Surrogate-model predictions

Compound & Functional & Remark & Interface separation energy [J/m^2] \\
\hline
C15 YNi$_2$(110)/cubic Lu$_2$O$_3$(110) junction & surrogate r2SCAN+rVV10 & this method failed a lab check: work of separation & 2.1 \\
β-BaB$_2$O$_4$(11$\bar{2}$0)/trigonal SrZn$_2$P$_2$(0001) junction & surrogate r2SCAN+rVV10 & - & 0.7 \\
hexagonal MgB$_2$(10$\bar{1}$1)/orthorhombic Na$_2$PtO$_2$(001) junction & surrogate r2SCAN+rVV10 & this method failed a lab check: work of separation & 1.3 \\
rhombohedral RbLaO$_2$(0001)/zircon-type YVO$_4$(100) junction & surrogate r2SCAN+rVV10 & - & 0.5 \\